Surrogate-model predictions for possibly hypothetical materials (not first-principles results).

* 1L-MoS2 in contact with Zn(0001): ML-r²SCAN+rVV10 unrelaxed W_sep 0.5 J m⁻²
* RbHf5N6 (P-6m2): ML-r²SCAN estimated band gap Eg 0.0 eV
* AgNi2InS4 (I-42m, No. 121), neutral Ag vacancy (V_Ag), μ_Ag at the Ag-rich limit: ML-r²SCAN energy of formation 1.0 eV
* olivine-type calcium thiosilicate, Ho-for-Ca substitution (Ho_Ca): ML-HSE (remark: further charges may be stable; 4f levels left out) (+/0) donor level above the valence band 3.6 eV
* Cu6Zn3As4S12 (R3), Cu vacancy: ML-r²SCAN with HSE06 band edges (remark: further charges may be stable) (0/-) acceptor level above the valence band 0.1 eV
* KMg4P3(101) surface (P4/mmm, No. 123): ML-r²SCAN+rVV10 ionization potential 3.6 eV
* TiAlIr2(111) surface (P4/mmm, No. 123): ML-RPBE N adsorption energy (RPBE) -0.6 eV
* La3YO6 (R-3, No. 148), Cl-for-O substitution (Cl_O): ML-HSE (remark: further charges may be stable) (+/0) donor level above the valence band 4.9 eV
* tin (Fd-3m, No. 227), aluminum dissolved at low concentration: ML-r²SCAN enthalpy of solution from the pure element 0.4 eV
* I-42d CuBSe2(103) on Fd-3m Mg2GeO4(110): ML-r²SCAN+rVV10 with HSE06 band edges VBO (CuBSe2 relative to Mg2GeO4) 3.1 eV
* glassy Si0.73Al0.21Zn0.06Ox: ML-r²SCAN+rVV10 (remark: a learned potential made the glass) ΔEf -2.9 eV per atom
* ordered SrSe0.75Te0.25(101) surface (Pmn21, No. 31): ML-r²SCAN surface formation energy 0.5 J m⁻²
* amorphous SiO2/HfO2 with an oxide layer of 50% Ge and 50% V: ML-r²SCAN (remark: a learned potential made the glass; this method failed a lab check; the HfO2 is largely crystalline) ΔVt -0.18 V
* Sb3Ru4Ge(11-26) surface (R-3m, No. 166): ML-r²SCAN surface formation energy 0.9 J m⁻²
* junction between β-Ga1.75Al0.25O3 and β-Al0.75In0.5Ga0.75O3 grown on β-Al0.25In0.25Ga1.5O3(010): an ML model of a dielectric-dependent hybrid+SOC (remark: this method failed a lab check) VBO (β-Al0.25Ga1.75O3 relative to β-Al0.75In0.5Ga0.75O3) 0.0 eV
* junction between SrSnO3 and CaSnO3 grown on KTaO3(001): an ML model of a dielectric-dependent hybrid+SOC (remark: this method failed a lab check) CBO (CaSnO3 relative to SrSnO3) 0.2 eV
* KTiSnCl6 (C2/c, No. 15): ML-r²SCAN+U+rVV10 (remark: without LO-TO splitting) maximum zone-center phonon frequency (no LO-TO splitting) 305 cm-1
* Ni2Ga3 on β-Ga2O3(001): ML-r²SCAN with HSE06 band edges (remark: this method failed a lab check) n-type Schottky barrier height 0.9 eV
* Sr2Zn2As3 (C2/m, No. 12), Si-for-As substitution (Si_As), at the defect's most favorable μ limit: ML-r²SCAN with HSE06 band edges (remark: further charges may be stable) formation energy (EF = Eg/2) 1.7 eV
* glassy hafnium zirconium aluminum oxynitride (Hf0.84Zr0.1Al0.06O1.133N0.558): ML-r²SCAN with HSE06's shift (remark: a learned potential made the glass; this method failed a lab check) estimated optical band gap (Tauc) 3.6 eV
* glassy Se0.52As0.44In0.04: ML-r²SCAN with HSE06's shift (remark: a learned potential made the glass; this method failed a lab check) estimated optical band gap (Tauc) 1.4 eV
* Sr2Hf2Mn3In2Rh6 (P4/m, No. 83): ML-r²SCAN K0 101 GPa
* CuMg(SO4)2 (P21/c, No. 14): ML-r²SCAN conduction-band effective mass 19 m_0
* CaZn2WN4 (Pmn21, No. 31): ML-r²SCAN ε(0) 12
* Ti3Cu4 in contact with 3C-SiC(001): ML-r²SCAN interfacial energy 1.1 J m⁻²
* Gd2W2O9 (P21/c): ML-r²SCAN ΔHf -3.0 eV per atom
* CoSi(111)/BeS(110) stack: ML-r²SCAN+rVV10 with HSE06 band edges (remark: this method failed a lab check) n-type Schottky barrier height 1.8 eV
* C3H8N4O2S (P21/c, No. 14): ML-HSE ε(0) 4.4
* In2GaO4 (Fd-3m), neutral O vacancy, O-rich: ML-r²SCAN energy of formation 2.9 eV
* BaSrOCl2 (C2/m, No. 12), neutral Sr vacancy (V_Sr), μ_Sr at the Sr-rich limit: ML-r²SCAN energy of formation 8.6 eV
* CuZn(110) on Zr-ended CaZrO3(010) (orthorhombic perovskite structure): ML-r²SCAN+rVV10 with HSE06 band edges n-type Schottky barrier height 2.3 eV
* ordered SiTe1.5Se0.5 (I-4, No. 82): ML-r²SCAN modulus of rigidity (G) 9 GPa